Estimates for ideal, clean interfaces

Pm-3m BaSnO3(110) on Fm-3m SrCl2(111)
functional: estimated r²SCAN+rVV10
W_sep: 0.92 J/m2

rhombohedral SrSn2As2(0001)/hexagonal Al5C3N(0001)
functional: estimated r²SCAN+rVV10
remark: this method failed a lab check: work of separation
W_sep: 0.38 J/m2

hexagonal YB2(10-11)/monoclinic ScTaO4(110)
functional: estimated r²SCAN+rVV10
remark: this method failed a lab check: work of separation
W_sep: 1.39 J/m2

cubic ScPd3(111)/orthorhombic Rb2S5(001)
functional: estimated r²SCAN+rVV10
remark: this method failed a lab check: work of separation
W_sep: 1.54 J/m2

Al2SiO5(001) (andalusite type)/Fe(110) interface
functional: estimated r²SCAN+rVV10
remark: this method failed a lab check: a work of adhesion's change between two substrates
W_sep: 1.02 J/m2

cubic ZrB12(110)/orthorhombic V2C(110)
functional: estimated r²SCAN+rVV10
W_sep: 6.72 J/m2

orthorhombic Pt2Ge3(100)/zircon-type TbPO4(100)
functional: estimated r²SCAN+rVV10
remark: this method failed a lab check: work of separation
W_sep: 0.81 J/m2

B2 TiRe(110)/rhombohedral MgTiO3(01-12)
functional: estimated r²SCAN+rVV10
remark: this method failed a lab check: work of separation
W_sep: 2.16 J/m2